Surrogate-model predictions

1. diamond-cubic germanium, In at a substitutional site paired with a Na interstitial: surrogate hybrid DFT (HSE06) association energy (In_Ge′ + Na_i• -> (In_Ge–Na_i)×, > 0 is attractive) 0.42 eV
2. zinc-blende GaAs (F-43m), As on Ga's site next to interstitial Ni: ML-predicted hybrid DFT (HSE06) association energy (neutral defects, > 0 is attractive) 0.51 eV